crystal; symmetry; method; ΣI_IR [km/mol]
double perovskite Ca2InO6Ta; -; ML-r²SCAN; 10199
MgCo2SnO6; R3; ML-r²SCAN; 5671
Ga2O7Pt2; Fd-3m; ML-r²SCAN; 6190
CrF9Ti2; C2; ML-r²SCAN+U and HSE06; 5878
CrF6V; P-1; ML-r²SCAN and HSE06; 3548
Cd3HgTe4; Amm2; ML-r²SCAN; 1001
ZnCuAu4O8; I-43m; ML-r²SCAN; 5332
Cs2TiBr6; Fm-3m; ML-r²SCAN+rVV10 and r²SCAN; 1287
BF7Sn2; P213; ML-r²SCAN; 4395
I6SnTl4; P4/mnc; ML-r²SCAN+rVV10 and r²SCAN; 1335
Ba2OTe; P4/nmm; ML-r²SCAN+rVV10 and r²SCAN; 1975
CsO19P5Ru3; Cm; ML-r²SCAN; 36366
Sr4SnTe5; I4; ML-r²SCAN+rVV10 and r²SCAN; 1957
C3O3Rb; C2/m; ML-r²SCAN; 5402
BrI7Mn3Tl; P2/m; ML-r²SCAN+rVV10 and r²SCAN; 1302
AsPSe3; P42/mnm; ML-r²SCAN+rVV10 and r²SCAN; 869
Sb2InF9; P-3m1; ML-r²SCAN; 4487
SbAs3Se6; P21/m; ML-r²SCAN+rVV10 and r²SCAN; 5100
InRhO3; Pnma; ML-r²SCAN; 2843
CaFeMg2O12P3; Imma; ML-r²SCAN+U and PBEsol+U; 14287
Na3Ni(GeO3)(PO4); P21/m; ML-r²SCAN+U and HSE06; 6055
BiAl(GaO3)2; C2; ML-r²SCAN; 7349
Sm2AlF9; P-3m1; ML-r²SCAN; 4023
As3La3O6SeZn4; P4/nmm; ML-r²SCAN; 12519